Estimates for ideal, clean interfaces

{"compound": "Pr(0001)/SrSe(100) interface", "method": "surrogate r2SCAN+rVV10", "remark": "this method failed a lab check: work of separation", "separation work [J/m^2]": 0.82}
{"compound": "LuMg(100)/Ta3N5(110) interface", "method": "surrogate r2SCAN+rVV10", "remark": "this method failed a lab check: work of separation", "separation work [J/m^2]": 2.93}
{"compound": "I41/a BaAu2O4(110) on P212121 ZnO2H2(001)", "method": "surrogate r2SCAN+rVV10", "separation work [J/m^2]": 1.15}
{"compound": "Im-3m Cs(111) on R-3c Cr2O3(0001)", "method": "surrogate r2SCAN+rVV10", "remark": "this method failed a lab check: work of separation", "separation work [J/m^2]": 1.52}
{"compound": "TiC(100)/Zr(10-11) interface", "method": "surrogate r2SCAN+rVV10", "separation work [J/m^2]": 3.75}
{"compound": "Ti(0001)/TiSi(110)", "method": "surrogate r2SCAN+rVV10", "remark": "this method has passed no lab check, and failed one on pairs that react", "ideal work of separation (W_sep) [J/m^2]": 3.85}
{"compound": "Cmcm DyCl3(001) on I-42d CuGaS2(110)", "method": "surrogate r2SCAN+rVV10", "separation work [J/m^2]": 0.24}
{"compound": "Li2S(111)/MgO(100) interface", "method": "surrogate r2SCAN+rVV10", "separation work [J/m^2]": 0.48}
{"compound": "I4/mmm Ca4As2O(101) on Fm-3m PbTe(111)", "method": "surrogate r2SCAN+rVV10", "separation work [J/m^2]": 0.99}
{"compound": "PdGe(011)/TaB2(0001) interface", "method": "surrogate r2SCAN+rVV10", "separation work [J/m^2]": 3.3}
{"compound": "Pd(001)/rutile-type GeO2(110)", "method": "surrogate r2SCAN+rVV10", "remark": "this method failed a lab check: a work of adhesion's change between two substrates", "ideal work of separation (W_sep) [J/m^2]": 1.25}
{"compound": "PtCoO2(01-12)/Sn(110) interface", "method": "surrogate r2SCAN+rVV10", "separation work [J/m^2]": 1.68}